# Learned estimates of DFT results

1. β-(In₀.₂₅Ga₀.₇₅)₂O₃–β-Al₀.₅In₀.₅GaO₃ heterointerface on β-Al₀.₂₅In₀.₂₅Ga₁.₅O₃(010): an ML model of a dielectric-dependent hybrid with spin–orbit coupling (remark: this method failed a lab check) conduction band offset of β-Al₀.₅In₀.₅GaO₃ with respect to β-In₀.₅Ga₁.₅O₃ 0.38 eV
2. SrZrO₃–SrSnO₃ heterointerface on PrScO₃(001): an ML model of a dielectric-dependent hybrid with spin–orbit coupling (remark: this method failed a lab check) conduction band offset of SrSnO₃ with respect to SrZrO₃ -1.74 eV
3. β-Al₀.₂₅In₀.₅Ga₁.₂₅O₃–β-(In₀.₂₅Ga₀.₇₅)₂O₃ heterointerface on β-Al₀.₇₅In₀.₂₅GaO₃(010): an ML model of a dielectric-dependent hybrid with spin–orbit coupling (remark: this method failed a lab check) conduction band offset of β-In₀.₅Ga₁.₅O₃ with respect to β-Al₀.₂₅In₀.₅Ga₁.₂₅O₃ -0.20 eV
4. La₀.₅Y₀.₅InO₃–YScO₃ heterointerface on KNbO₃(001): an ML model of a dielectric-dependent hybrid with spin–orbit coupling (remark: this method failed a lab check) conduction band offset of YScO₃ with respect to La₀.₅Y₀.₅InO₃ 1.62 eV
5. La0.5Y0.5InO3/BaSnO3 on SrTiO3(001): an ML model of a dielectric-dependent hybrid with spin–orbit coupling (remark: this method failed a lab check) conduction band offset of BaSnO₃ with respect to La₀.₅Y₀.₅InO₃ -2.05 eV
6. LaAl₀.₅Lu₀.₅O₃–LaAl₀.₅Y₀.₅O₃ heterointerface on KNbO₃(001): an ML model of a dielectric-dependent hybrid with spin–orbit coupling (remark: this method failed a lab check) conduction band offset of LaAl₀.₅Y₀.₅O₃ with respect to LaAl₀.₅Lu₀.₅O₃ 0.01 eV
7. β-Al1.5In0.25Ga0.25O3/β-Al0.75In0.25GaO3 on β-Al0.5Ga1.5O3(001): an ML model of a dielectric-dependent hybrid with spin–orbit coupling (remark: this method failed a lab check) conduction band offset of β-Al₀.₇₅In₀.₂₅GaO₃ with respect to β-Al₁.₅In₀.₂₅Ga₀.₂₅O₃ -0.45 eV
8. KTaO3/NaSbO3 on SrTiO3(001): an ML model of a dielectric-dependent hybrid with spin–orbit coupling (remark: this method failed a lab check) conduction band offset of NaSbO₃ with respect to KTaO₃ -1.04 eV